Estimates, from a fitted model

# ML-estimated band gap energy [electron-volts]; ML-estimated highest phonon frequency [cm⁻¹]; ML-estimated fusion temperature [K]; ML-estimated Debye temperature Θ_D [K]
MgTiO2 | 1.6 610 2300 765
P42/mnm CuTaO4 | 1.8 850 1600 433
In0.95Ga0.05Ag1.75Sb5.75Se11 | 1.0 220 820 171
Mg0.53Ca0.47WO4 | 4.3 920 1600 386
InGa0.99Cr0.01Cu2Te4 | 1.1 210 1000 210
MnCd(PbN2)2 | 0.65 700 1100 256
Ca3Ti2O5F4 | 3.6 760 1600 501
Ba8Ce2Mg3Ge3O18 | 3.6 710 1800 370
Mg4HfSe6 | 2.1 300 1600 270
BaLi2SiSe4 | 3.2 470 1300 232
RbAlBaF6 | 10.1 610 1100 306
Li6In11Si3AgS26 | 2.8 550 1200 264
Gd1.95La0.05Te3 | 0.74 170 1800 197
K9CeTe6 | 2.0 160 1100 158
KTaMn2Se2O11 | 2.9 960 1200 323
Li2In1.2Ga0.8GeS6 | 3.5 460 1100 288
KTi2InO6 | 3.4 820 1700 495
Tl3SbSe3 | 1.3 200 620 107
K0.9Li0.1SnSb | 0.51 250 810 182
KEuSiO4 | 3.4 910 1700 381
GeSe0.43S0.57 | 1.4 300 860 243
SnTe0.9Se0.1 | 0.22 70 990 198
Cs8K6Fe4Pt3O19 | 1.7 670 1200 239
Ba3In3(Mn3O7)2 | 1.9 600 1800 376